Machine-learning estimates, not calculations

Crystal, Space group, System, Functional, Remark, Result
β-gallium oxide, -, Naᵢ–Ge_Ga, ML-predicted DFT-HSE06, -, binding energy (positive if they attract) (between neutral defects) -0.05 eV
zinc-blende SiGe, F-43m, "Mg on Si's site next to interstitial N, an ordered alloy", ML-estimated DFT-HSE06, shallow levels aren't counted, transition level above valence band (-1/-2) 1.02 eV
wurtzite zinc oxide, No. 186, Cᵢ–Y_Zn, surrogate DFT-HSE06, shallow levels aren't counted, transition level above valence band (+2/+1) 1.15 eV
disilicon dinitride oxide, No. 36, W_Si–B_Si, ML-estimated DFT-HSE06, shallow levels aren't counted, transition level above valence band (-2/-3) 6.57 eV
cassiterite (tin dioxide), -, Beᵢ–Ta_Sn, ML-DFT-HSE06, -, binding energy (positive if they attract) (between neutral defects) -0.47 eV
gallium arsenide, No. 216, "Feᵢ diffusion, zinc-blende, q = +2", ML-predicted DFT-r2SCAN, -, migration barrier 0.56 eV
silicon-I, -, Mnᵢ–W_Si, ML-predicted DFT-HSE06, -, binding energy (positive if they attract) (W_Si(0) + Mn_i(+1) → W_Si–Mn_i(+1)) 0.99 eV
CaF2, Fm-3m, Hf on Ca's site next to interstitial Be, ML-estimated DFT-HSE06, -, binding energy (positive if they attract) (between neutral defects) 0.64 eV